Machine-learning estimates, not calculations

When La on the Zr sublattice paired with the Ca-on-Zr substitution at nearest-neighbour distance in HfZrO4 (space group Pc) (an ordered alloy) is calculated with surrogate HSE06, the binding energy for Ca_Zr(-2) + La_Zr(-1) → Ca_Zr–La_Zr(-3) is -0.26 eV.
We ran ML-estimated HSE06 on a single Be interstitial adjacent to substitutional W on the Ga site in wurtzite GaN and found that its fixed-charge binding energy for W_Ga(+1) + Be_i(+2) → W_Ga–Be_i(+3) is -0.73 eV.
When a nearest-neighbor pair of substitutional tin on the gallium sublattice and substitutional iodine on the oxygen sublattice in β-Ga2O3 is calculated with ML-predicted HSE06, the stabilization energy of the pair in I_O(+1) + Sn_Ga(+1) → I_O–Sn_Ga(+2) is -0.77 eV.
We ran ML-HSE06 on the nearest-neighbour pair of O at an interstitial site and interstitial Cl in θ-Al2O3 (space group C2/m) and found that its association energy for Cl_i(0) + O_i(-2) → Cl_i–O_i(-2) is 0.74 eV.
When one Y atom in place of a host Si atom next to the La_Hf substitutional defect in hafnon, HfSiO4 is calculated with ML-predicted HSE06, the pair binding energy for a Fermi level at mid-gap is -0.28 eV.
We ran ML-HSE06 on the Sn_La-Zn_La pair in rhombohedral LaAlO3 (space group R-3c) and found that its neutral-state association energy is 3.91 eV.
When the H interstitial in the first coordination shell of an interstitial Li atom in A-La2O3 is calculated with ML-HSE06, the binding energy of the neutral pair is 3.63 eV.
When a nearest-neighbor pair of Sn at a Hf site and Mg on the Hf site in polar orthorhombic HfO2 is calculated with estimated HSE06, the binding energy (positive if they attract) (Mg_Hf(-2) + Sn_Hf(-2) → Mg_Hf–Sn_Hf(-4)) is -0.31 eV.
We ran ML-HSE06 on a nearest-neighbor pair of Sb replacing a W atom and Ga replacing a W atom in bulk 2H-WS2 and found that its binding energy (positive if they attract) (Fermi level at the valence band's top) is 0.19 eV.
When one H atom in an interstitial position adjacent to Sn on the Cd sublattice in zinc-blende CdTe is calculated with ML-HSE06, the stabilization energy of the pair in Sn_Cd(+2) + H_i(+1) → Sn_Cd–H_i(+3) is -0.53 eV.
We ran surrogate HSE06 on a Li atom at an interstitial site beside W in place of one B atom in BN (space group F-43m) and found that its binding energy for E_F pinned at the conduction band's bottom is 2.46 eV.
When an As atom occupying a Si site next to a Se atom occupying a Si site in SiGe, ordered as zinc blende (the real alloy is random) is calculated with estimated HSE06, the binding energy of the neutral pair is 0.22 eV.